# Output of a DFT surrogate for possibly hypothetical materials (not simulated directly)

When Ba2Sr2ZnTiSb2O12 (R-3, #148) is calculated with ML-HSE06, the predicted band gap is 4.36 eV.

We ran ML-r2SCAN on the NiAs2–β-Ga2O3(100) interface and found that its interface energy per unit area is 1.67 J m⁻².

When a N_O center in pyrochlore samarium pyrogermanate is calculated with ML-DD-RSH-CAM (remark: further charges may be stable; 4f levels left out), the charge-state transition level (1-/0) referenced to the VBM is 3.25 eV.

We ran ML-HSE06 on RbBeAsO4 (Pna2_1, #33) and found that its ion-clamped dielectric constant is 2.57.

We ran ML-r2SCAN+rVV10 on the rhombohedral Bi2GeTe4(0001)/tetragonal Sr4As2O(001) interface (remark: this method failed a lab check) and found that its interfacial work of separation is 0.52 J m⁻².

We ran ML-r2SCAN on Ag8ZnAl2 (C2/m, #12) and found that its ΔH_f is -0.01 eV per atom.

When NaMg5Ni2O8 (R-3m, #166) is calculated with ML-r2SCAN+U, the modulus of elasticity in shear is 105 GPa.

When Ni on Ba's site in Ba2Ni(BO3)2 (R-3m) is calculated with ML-r2SCAN with HSE06 band edges (remark: further charges may be stable), the charge-state transition level (1-/0) referenced to the VBM is 3.11 eV.